Task: estimate the ML-DD-RSH-CAM result for Ca on Cs's site in K2Cs(H2P2O7)2·2H2O (P-1) (remark: further charges may be stable).
Answer: (+/0) defect level above the top of the valence band 8.13 eV

Q: What does ML-HSE give for Au at the Si position (AuSi) in Zn$_{2}$Si$_{2}$As$_{3}$P (C2) (remark: further charges may be stable)?
A: The (+/0) defect level above the top of the valence band is 0.30 eV.

Q: What does ML-HSE give for S vacancy in Ba(S3)2 (P21/c) (remark: further charges may be stable)?
A: The (+/0) defect level above the top of the valence band is 0.10 eV.

Task: estimate the ML-DD-RSH-CAM result for Sc vacancy in Sc2Si4O11 (C2) (remark: further charges may be stable).
Answer: (+/0) defect level above the top of the valence band 2.23 eV

Q: What does ML-HSE give for C on N's site in GaAl3N4 (Pmn21) (remark: further charges may be stable)?
A: The (+/0) defect level above the top of the valence band is 0.64 eV.

Q: What does ML-HSE give for F at the O position (FO) in K$_{2}$ZrGe$_{2}$O$_{7}$ (C2/c) (remark: further charges may be stable)?
A: The (+/0) defect level above the top of the valence band is 4.23 eV.

Q: What does ML-DD-RSH-CAM give for an As-on-Si antisite (AsSi) in BeAl$_{2}$SiAs$_{4}$ (I-42m) (remark: further charges may be stable)?
A: The (+/0) defect level above the top of the valence band is 1.37 eV.

Q: What does ML-HSE give for Cr on Cu's site in SrCuScSe3 (P21/m) (remark: further charges may be stable)?
A: The (+/0) defect level above the top of the valence band is 0.59 eV.

Q: What does ML-r²SCAN+rVV10 with HSE06 band edges give for interstitial Al in Ca3Al2Hg3As10 (C2/m) (remark: further charges may be stable)?
A: The (+/0) defect level above the top of the valence band is 0.89 eV.

Task: estimate the ML-HSE result for a N-on-O antisite (NO) in Ge$_{2}$N$_{2}$O (Cmc2$_{1}$) (remark: further charges may be stable).
Answer: (+/0) defect level above the top of the valence band 0.41 eV

Q: What does ML-r²SCAN with HSE06 band edges give for a vacant Ge site (VGe) in Cd$_{2}$GeSnP$_{4}$ (I-4) (remark: further charges may be stable)?
A: The (+/0) defect level above the top of the valence band is 0.35 eV.

Q: What does ML-HSE give for As at the Se position (AsSe) in Ge$_{4}$TeSe$_{3}$ (R3m) (remark: further charges may be stable)?
A: The (+/0) defect level above the top of the valence band is 0.01 eV.

Q: What does ML-r²SCAN with HSE06 band edges give for a native Se interstitial ($\mathrm{Se_{i}}$) in Zn$_{3}$CdSe$_{4}$ (P-43m) (remark: further charges may be stable)?
A: The (+/0) defect level above the top of the valence band is 0.41 eV.

Q: What does ML-DD-RSH-CAM give for a vacant Sb site (VSb) in YBiGaSbO$_{7}$ (Imma) (remark: further charges may be stable)?
A: The (+/0) defect level above the top of the valence band is 1.37 eV.

Task: estimate the ML-r²SCAN+rVV10 with HSE06 band edges result for Sn at the Bi position (SnBi) in Bi$_{2}$TeS$_{2}$ (R3m) (remark: further charges may be stable).
Answer: (+/0) defect level above the top of the valence band 0.72 eV

Q: What does ML-r²SCAN with HSE06 band edges give for a vacant N site (VN) in chalcopyrite AlGaN$_{2}$ (remark: further charges may be stable)?
A: The (+/0) defect level above the top of the valence band is 3.52 eV.

Task: estimate the ML-r²SCAN with HSE06 band edges result for a native Rb interstitial ($\mathrm{Rb_{i}}$) in CsRbBeF$_{4}$ (P2$_{1}$/m) (remark: further charges may be stable).
Answer: (+/0) defect level above the top of the valence band 8.24 eV

Q: What does ML-r²SCAN with HSE06 band edges give for Pb on Tl's site in TlHCO2 (Pnna) (remark: further charges may be stable)?
A: The (+/0) defect level above the top of the valence band is 3.48 eV.

Task: estimate the ML-r²SCAN with HSE06 band edges result for W at the As position (WAs) in CdAs$_{2}$ (cadmium diarsenide) (P4$_{3}$2$_{1}$2) (remark: further charges may be stable).
Answer: (+/0) defect level above the top of the valence band 0.57 eV

Task: estimate the ML-HSE result for Y at the Sr position (YSr) in SrSc$_{2}$O$_{4}$ (strontium scandate) (Pnma) (remark: further charges may be stable).
Answer: (+/0) defect level above the top of the valence band 4.97 eV

Q: What does ML-HSE give for a native Ca interstitial ($\mathrm{Ca_{i}}$) in SrCa$_{2}$S$_{3}$ (P-3m1) (remark: further charges may be stable)?
A: The (+/0) defect level above the top of the valence band is 3.37 eV.

Q: What does ML-r²SCAN with HSE06 band edges give for F on O's site in Na2HgO2 (I4/mmm) (remark: further charges may be stable)?
A: The (+/0) defect level above the top of the valence band is 1.57 eV.

Q: What does ML-HSE give for La at the K position (LaK) in KCuHfSe$_{3}$ (Pnma) (remark: further charges may be stable)?
A: The (+/0) defect level above the top of the valence band is 1.21 eV.

Task: estimate the ML-HSE result for Sb at the Ge position (SbGe) in CaMgGe$_{2}$O$_{6}$ (C2/c) (remark: further charges may be stable).
Answer: (+/0) defect level above the top of the valence band 3.57 eV

Q: What does ML-r²SCAN with HSE06 band edges give for Zr on Y's site in Y4Hf3O12 (P-1) (remark: further charges may be stable)?
A: The (+/0) defect level above the top of the valence band is 5.25 eV.

Q: What does ML-r²SCAN with HSE06 band edges give for a S-on-Sb antisite (SSb) in LiAg$_{2}$SbS$_{4}$ (I-42m) (remark: further charges may be stable)?
A: The (+/0) defect level above the top of the valence band is 0.74 eV.

Q: What does ML-r²SCAN with HSE06 band edges give for interstitial H in PtF4 (Fdd2) (remark: further charges may be stable)?
A: The (+/0) defect level above the top of the valence band is 1.66 eV.

Q: What does ML-r²SCAN+rVV10 with HSE06 band edges give for Mo on As's site in InAs (P63mc) (remark: further charges may be stable)?
A: The (+/0) defect level above the top of the valence band is 0.18 eV.

Task: estimate the ML-r²SCAN+rVV10 with HSE06 band edges result for F at the S position (FS) in InS (indium monosulfide) (R3m) (remark: further charges may be stable).
Answer: (+/0) defect level above the top of the valence band 1.24 eV

Task: estimate the ML-DD-RSH-CAM result for a vacant O site (VO) in Ca$_{3}$Cu$_{2}$Ag$_{4}$O$_{6}$ (I4$_{1}$/amd) (remark: further charges may be stable).
Answer: (+/0) defect level above the top of the valence band 1.24 eV

Task: estimate the ML-r²SCAN+rVV10 with HSE06 band edges result for F at the O position (FO) in HfMo$_{2}$O$_{8}$ (hafnium molybdate) (P2$_{1}$3) (remark: further charges may be stable).
Answer: (+/0) defect level above the top of the valence band 3.73 eV

Q: What does ML-DD-RSH-CAM give for interstitial H in CaSnO3 (Pnma) (remark: further charges may be stable)?
A: The (+/0) defect level above the top of the valence band is 5.49 eV.